Estimates from a network trained on simulations (not simulated directly):

orthorhombic NiSc2Si3 (Fmmm) was studied in ML-DFT (r2SCAN), where its interband part of Im ε(ω) at a photon energy of 3 eV equals 14.5.
orthorhombic Mo10ThGe2 (Immm) was studied in ML-DFT (r2SCAN), where its largest atomic magnetic moment equals 0.235 μ_B.
Within ML-DFT (r2SCAN), RbMo3Se3 (P63/m) is found to have an average speed of sound of 2.05 km/s.
Within ML-DFT (r2SCAN), GaNi2PtN (P4/mmm) is found to have a bulk resistivity × electron mean free path of 33.8 ×10⁻¹⁶ Ω m².
Within ML-DFT (r2SCAN), MoMn2S5 (I4/mmm) is found to have a hyperbolic bandwidth of 0.001 eV.
tetragonal GaAu5Re (P4/mmm) was studied in ML-DFT (r2SCAN), where its absorption cross section per unit volume of a small sphere in water from 400 to 700 nm equals 17.7 μm²/μm³.
cubic AlW4Mo5 (P-43n) was studied in ML-DFT (r2SCAN), where its transport spin polarization equals -6 %.
monoclinic SnZnSc2 (P2_1/m) was studied in ML-DFT (r2SCAN), where its transverse sound velocity equals 2.90 km/s.
trigonal InPdAl2 (P-3m1) was studied in ML-DFT (r2SCAN), where its R at the reflectance dip equals 60.4 %.
TlCrO4 (I4122) was studied in ML-r2SCAN+U and HSE06, where its high-frequency polarizability α_∞ equals 10.9 Å³ per formula unit.
RbMgBeAsO3F2 (P1) was studied in ML-r2SCAN shifted to the HSE06 gap, where its ideal solar cell efficiency for a 0.5 μm thick absorber with direct absorption only equals 0.0 %.
Hf3NiN (Cmcm) was studied in ML-DFT (r2SCAN), where its hyperbolic bandwidth equals 0.000 eV.
orthorhombic RhCa2Ge3 (Pmm2) was studied in ML-DFT (r2SCAN), where its interband part of Im ε(ω) at a photon energy of 1 eV equals 23.0.
Within ML-r2SCAN+U, monoclinic Rh3FeSc2Ba9O18 (C2) (T/K = 300) is found to have a phonon frequency below which 50% of the heat is carried of 49.3 cm⁻¹.
tetragonal Ti2Ni6Ho3 (P-4m2) was studied in ML-DFT (r2SCAN), where its compressional wave velocity equals 4.48 km/s.
Within ML-r2SCAN+rVV10, orthorhombic CeBa3Se4 (Cmmm) is found to have a maximum Drude plasma frequency of 1.78 eV.